Calculated results with some random noise added

approximate HSE06 run on monoclinic HfO2, extra, interstitial Cu atom finished: energy of the +2/+1 transition above the valence band top = 2.3 eV